Nb7P4 in C2/m was studied in ML-r2SCAN, where its incompressibility equals 209 GPa.